ML estimates for real and hypothetical materials

When non-crystalline Mg26.6Si19.2O32.5N21.7 is calculated with an ML model of a learned potential, the density ρ is 2.85 g/cm^3.
When non-crystalline Mg18.3Si9.8Al7.3Ti5.3O59.3 is calculated with an ML model of a learned potential, the density ρ is 2.92 g/cm^3.
When non-crystalline germanium-arsenic-tellurium-selenium (7 at.% Ge, 3 at.% As, 81 at.% Te and 9 at.% Se) is calculated with an ML model of a learned potential, the density ρ is 5.51 g/cm^3.
When non-crystalline Sr25.1Si19.7O36.4N18.8 is calculated with an ML model of a learned potential, the density ρ is 3.87 g/cm^3.
When non-crystalline Si21.5Ti8.8Al8.1O39.4N22.2 is calculated with an ML model of a learned potential, the density ρ is 2.97 g/cm^3.
We ran an ML model of a learned potential on non-crystalline silicon-arsenic-tellurium-selenium (15 at.% Si, 10 at.% As, 35 at.% Te and 40 at.% Se) and found that its density ρ is 4.28 g/cm^3.
When non-crystalline gallium-germanium-arsenic-selenium (9 at.% Ga, 24 at.% Ge, 5 at.% As and 62 at.% Se) is calculated with an ML model of a learned potential, the density ρ is 4.20 g/cm^3.
When non-crystalline silicon-tellurium (18 at.% Si and 82 at.% Te) is calculated with an ML model of a learned potential, the density ρ is 4.97 g/cm^3.
We ran an ML model of a learned potential on non-crystalline Si22Al11.2Ta2.9O56.3N7.7 and found that its density ρ is 2.95 g/cm^3.
When amorphous As33Ga27Ge10Se30 is calculated with an ML model of a learned potential, the density ρ is 4.71 g/cm^3.
We ran an ML model of a learned potential on non-crystalline Si20.9Sr14.6Mg4O60.5 and found that its density ρ is 3.31 g/cm^3.
We ran an ML model of a learned potential on non-crystalline Si25Al8Ti1.7O65.3 and found that its density ρ is 2.29 g/cm^3.
We ran an ML model of a learned potential on amorphous Y41Al36Si23 oxide and found that its density ρ is 3.82 g/cm^3.
When amorphous As23Ga7Ge5Se65 is calculated with an ML model of a learned potential, the density ρ is 4.27 g/cm^3.
When non-crystalline germanium-silicon-tellurium (56 at.% Ge, 8 at.% Si and 36 at.% Te) is calculated with an ML model of a learned potential, the density ρ is 4.99 g/cm^3.
When non-crystalline Al15.2Mg12.4Si12.4O60 is calculated with an ML model of a learned potential, the density ρ is 2.67 g/cm^3.
We ran an ML model of a learned potential on amorphous Ga91Al9 oxide and found that its density ρ is 4.17 g/cm^3.
When non-crystalline Sr20.7Ge17.8Al2O59.4 is calculated with an ML model of a learned potential, the density ρ is 4.12 g/cm^3.
When non-crystalline Si18.8Al15.6Y1.8O63.8 is calculated with an ML model of a learned potential, the density ρ is 2.58 g/cm^3.
We ran an ML model of a learned potential on non-crystalline germanium-silicon-tellurium (26 at.% Ge, 21 at.% Si and 53 at.% Te) and found that its density ρ is 4.71 g/cm^3.
When amorphous La44Al36Si20 oxide is calculated with an ML model of a learned potential, the density ρ is 4.51 g/cm^3.
We ran an ML model of a learned potential on non-crystalline aluminum-germanium-arsenic-selenium (7 at.% Al, 13 at.% Ge, 5 at.% As and 75 at.% Se) and found that its density ρ is 3.98 g/cm^3.
We ran an ML model of a learned potential on non-crystalline silicon-arsenic-tellurium-selenium (14 at.% Si, 25 at.% As, 31 at.% Te and 30 at.% Se) and found that its density ρ is 4.32 g/cm^3.
When non-crystalline silicon-arsenic-tellurium-selenium (6 at.% Si, 13 at.% As, 53 at.% Te and 28 at.% Se) is calculated with an ML model of a learned potential, the density ρ is 4.95 g/cm^3.